Learned estimates of DFT results for possibly hypothetical materials (not simulated directly):

We ran ML-HSE06 with spin-orbit coupling where it matters, over all directions on Lu2Zn2Cu2O5 in P2 and found that its electron band mass is 0.51 m_0.
When the (11-20) facet of O12 Po1 Y6 in #148 is calculated with ML-DFT (r2SCAN), the surface energy σ is 1.28 J m⁻².
When P63mc GaN(11-20) on P63/mmc MoS2(0001) is calculated with ML-r2SCAN+rVV10 with HSE06 band edges, the hole barrier from GaN into MoS2 is -0.66 eV.
We ran ML-r2SCAN with hybrid band edges on the a-Zn0.6Be0.4O1.37N0.15/GaN insulator-semiconductor interface (remark: a learned potential made the glass; this method failed a lab check) and found that its electron barrier from GaN into Zn0.6Be0.4O1.37N0.15 is 0.86 eV.
We ran ML-r2SCAN+rVV10 with HSE06 band edges on the CuZn(110)–Al2SiO5(001) interface and found that its n-type barrier height is 3.49 eV.
We ran ML-HSE06 with spin–orbit coupling on Al0.9375Ga0.0625Sb/GaAs0.1875Sb0.8125 on GaSb(110) (remark: this method failed a lab check) and found that its hole barrier from Al0.9375Ga0.0625Sb into GaAs0.1875Sb0.8125 is -0.34 eV.
When the (01-12) facet of Na2 Se4 Te2 Tl1 Tm3 in #166 (from the bulk band edges) is calculated with ML-r2SCAN+rVV10 (remark: 4f levels left out), the VBM depth below vacuum is 4.72 eV.
When non-crystalline 40.4Al2O3–32.4HfO2–20.6SiO2–6.6La2O3 (mol%) is calculated with ML-DFT (r2SCAN) (remark: a learned potential made the glass), the low-frequency dielectric constant is 11.4.
We ran ML-DFT (r2SCAN) on Cr1 Hf6 in #148 and found that its elastic shear modulus is 48.1 GPa.
When monolayer PtS2 on Ir(111) is calculated with ML-r2SCAN+rVV10, the energy per unit area to separate the interface into unrelaxed slabs is 1.78 J m⁻².
When amorphous Al92Si5Ta3 oxide is calculated with ML-r2SCAN+rVV10 (remark: a learned potential made the glass), the density is 3.38 g cm⁻³.
We ran an ML model of the study of a defect (r2SCAN, against HSE06's band edges) on Pd on Sc's site in Y3ScO6 in Ia-3 (remark: further charges may be stable) and found that its defect formation energy at mid-gap under the most favorable growth conditions is 1.29 eV.
We ran ML-r2SCAN+rVV10 on the Sr(111)–graphite-structured C(0001) interface (remark: this method failed a lab check) and found that its work of separation (WoS) is 0.94 J m⁻².
When the Ag_{i} defect in Fe1 Pt1 Sn2 Ta2 in #122 (in the growth environment that most promotes this defect) is calculated with ML-r2SCAN with HSE06 band edges (remark: further charges may be stable), the formation energy with the Fermi level at midgap is 3.00 eV.
When non-crystalline B73H19N8 (mass density 2.362 g cm⁻³) is calculated with ML-r2SCAN+rVV10 (remark: a learned potential made the glass), the ΔE_f is 0.03 eV atom⁻¹.
When Y8HSe2S4N in P-1 is calculated with ML-DFT (r2SCAN), the E_form is -1.97 eV atom⁻¹.